Machine-learning estimates for real and hypothetical materials:

ML-DFT-r2SCAN run on RbNaS2O7 in P-1, at 300 K finished: frequency below which heat is carried (50%) = 42 cm-1
ML-DFT-r2SCAN run on Ba2WIrO8 in P-1, at 300 K finished: frequency below which heat is carried (50%) = 44 cm-1
ML-DFT-r2SCAN run on MgGeAsP in I2₁2₁2₁, T/K = 300 finished: frequency below which heat is carried (50%) = 48 cm-1
ML-r2SCAN+rVV10 run on Ca₃V₂Zn₂₄S₄₉ in P4/mmm, T/K = 300 finished: frequency below which heat is carried (50%) = 35 cm-1
ML-DFT-r2SCAN run on AgCu₂GaO₄ in I4/m, T/K = 300 finished: frequency below which heat is carried (50%) = 59 cm-1
ML-DFT-r2SCAN run on SrPtUO₆ in P3̄1c, T/K = 300 finished: frequency below which heat is carried (50%) = 52 cm-1
ML-r2SCAN+U run on Cu₂BaFe(CO₃)₄ in P1̄, T/K = 300 finished: frequency below which heat is carried (50%) = 57 cm-1
ML-r2SCAN+U run on Ba₃NiPtO₆ in R3̄c, T/K = 300 finished: frequency below which heat is carried (50%) = 51 cm-1
ML-r2SCAN+U run on Mg₃NiPtO₆ in R3̄c, T/K = 300 finished: frequency below which heat is carried (50%) = 78 cm-1
ML-DFT-r2SCAN run on Cu₆V₂PbS₈ in P4̄m2, T/K = 300 finished: frequency below which heat is carried (50%) = 29 cm-1
ML-r2SCAN+U run on In₂BiMoO₆ in P2₁, T/K = 300 finished: frequency below which heat is carried (50%) = 41 cm-1
ML-r2SCAN+rVV10 run on Sr₃As₂P in P6̄2m, T/K = 300 finished: frequency below which heat is carried (50%) = 51 cm-1
ML-DFT-r2SCAN run on MgBeS₂O₈ in R3, T/K = 300 finished: frequency below which heat is carried (50%) = 70 cm-1
ML-r2SCAN+rVV10 run on Sr2ZnAsP in Cmc21, at 300 K finished: frequency below which heat is carried (50%) = 47 cm-1
ML-r2SCAN+rVV10 run on thulium sesquitelluride in R3̄m, T/K = 300 finished: frequency below which heat is carried (50%) = 31 cm-1
ML-r2SCAN+rVV10 run on Ca₉Cd₃P₄I₃Br₉ in P4/m, T/K = 300 finished: frequency below which heat is carried (50%) = 34 cm-1
ML-DFT-r2SCAN run on PbP2O4 in P21/c, at 300 K finished: frequency below which heat is carried (50%) = 32 cm-1
ML-DFT-r2SCAN run on Zn₃Al₂SeS₅ in R3, T/K = 300 finished: frequency below which heat is carried (50%) = 40 cm-1
ML-DFT-r2SCAN run on Ca2Gd4Be2SiO12 in Pna21, at 300 K finished: frequency below which heat is carried (50%) = 48 cm-1
ML-r2SCAN+U run on Fe₈Co₁₄Sb₇ClO₄₃ in P4₂/nnm, T/K = 300 finished: frequency below which heat is carried (50%) = 52 cm-1
ML-DFT-r2SCAN run on Ba₅Ga₆H₂ in P3̄c1, T/K = 300 finished: frequency below which heat is carried (50%) = 27 cm-1
ML-DFT-r2SCAN run on Cu₂MgO₄ in R3m, T/K = 300 finished: frequency below which heat is carried (50%) = 71 cm-1
ML-DFT-r2SCAN run on M'-type terbium orthotantalate, T/K = 300 finished: frequency below which heat is carried (50%) = 65 cm-1
ML-r2SCAN+rVV10 run on SrAgScTe₃ in Cmcm, T/K = 300 finished: frequency below which heat is carried (50%) = 32 cm-1
ML-DFT-r2SCAN run on NaZn₂BO₄ in I4̄2m, T/K = 300 finished: frequency below which heat is carried (50%) = 72 cm-1
ML-r2SCAN+U run on Mg₇NiO₈ in P4/mmm, T/K = 300 finished: frequency below which heat is carried (50%) = 93 cm-1
ML-r2SCAN+rVV10 run on Ba5Ca3Te8 in R-3m, at 300 K finished: frequency below which heat is carried (50%) = 40 cm-1
ML-DFT-r2SCAN run on Ca2BiIn3O8 in R3m, at 300 K finished: frequency below which heat is carried (50%) = 43 cm-1
ML-DFT-r2SCAN run on K₃Ho₂LuTa₃Ag₃O₁₅ in P2₁/c, T/K = 300 finished: frequency below which heat is carried (50%) = 43 cm-1
ML-DFT-r2SCAN run on CsGeIO₆ in P312, T/K = 300 finished: frequency below which heat is carried (50%) = 91 cm-1
ML-r2SCAN+U run on EuRhTeO₆ in P3̄1c, T/K = 300 finished: frequency below which heat is carried (50%) = 69 cm-1